## IrPd on an a-Al2O3 substrate
ML-DFT (r2SCAN) results
remark: a learned potential made the glass
unrelaxed interfacial separation energy per unit area: 1.06 J/m2

## largely disordered MoAl on amorphous Al2O3
ML-DFT (r2SCAN) results
remark: a learned potential made the glass
unrelaxed interfacial separation energy per unit area: 2.08 J/m2

## crystalline TaWN2 on an a-HfO2 substrate, with 7 interfacial O atoms per nm²
ML-DFT (r2SCAN) results
remark: a learned potential made the glass
unrelaxed interfacial separation energy per unit area: 4.32 J/m2

## largely disordered MoTl on amorphous Al2O3
ML-DFT (r2SCAN) results
remark: a learned potential made the glass
unrelaxed interfacial separation energy per unit area: 0.71 J/m2

## crystalline Re3Ti on an a-ZrO2 substrate
ML-DFT (r2SCAN) results
remark: a learned potential made the glass
unrelaxed interfacial separation energy per unit area: 3.48 J/m2

## crystalline IrTi on amorphous Al2O3
ML-DFT (r2SCAN) results
remark: a learned potential made the glass
unrelaxed interfacial separation energy per unit area: 3.50 J/m2

## AlW on an a-SiO2 substrate
ML-DFT (r2SCAN) results
remark: a learned potential made the glass
unrelaxed interfacial separation energy per unit area: 0.78 J/m2

## AuZr on an a-SiO2 substrate
ML-DFT (r2SCAN) results
remark: a learned potential made the glass
unrelaxed interfacial separation energy per unit area: 1.39 J/m2

## crystalline MoScN2 on amorphous ZrO2
ML-DFT (r2SCAN) results
remark: a learned potential made the glass
unrelaxed interfacial separation energy per unit area: 2.20 J/m2

## Nb3Ru on an a-SiO2 substrate
ML-DFT (r2SCAN) results
remark: a learned potential made the glass
unrelaxed interfacial separation energy per unit area: 2.06 J/m2

## GaMg on an a-Al2O3 substrate
ML-DFT (r2SCAN) results
remark: a learned potential made the glass
unrelaxed interfacial separation energy per unit area: 1.56 J/m2

## Al3Sn on an a-ZrO2 substrate
ML-DFT (r2SCAN) results
remark: a learned potential made the glass
unrelaxed interfacial separation energy per unit area: 1.81 J/m2